# Predictions of a model fitted to DFT

Task: estimate the ML-r²SCAN+rVV10 result for francium potassium silver phosphide (FrK2Ag3P2) (space group R-3m, No. 166).
Answer: hole eff. mass 0.77 m_e

Q: What does ML-r²SCAN give for sodium radium niobium oxide (NaRa4Nb3O12) (space group Im-3m, No. 229)?
A: The hole eff. mass is 2.80 m_e.

Q: What does ML-r²SCAN+rVV10, averaged at 300 K give for Cl1 H1 Mn1 O1 (space group P-3m1, No. 164)?
A: The average effective mass of holes is 7.1 m_e.

Task: estimate the ML-r²SCAN+rVV10 result for C1 I3 Sr2 (space group C2/m, No. 12).
Answer: hole eff. mass 4.9 m_e